Surrogate-model predictions

According to estimated r²SCAN+rVV10, R-3m LaCuO2(01-12) on Pnma SrCaSi(001) has a work per unit area to separate the interface into two free surfaces of 1.02 J m⁻².
According to estimated r²SCAN+rVV10, Fm-3m Pt(111) on R-3 CaSnO3(0001) (remark: this method failed a lab check: work of separation) has a work per unit area to separate the interface into two free surfaces of 0.79 J m⁻².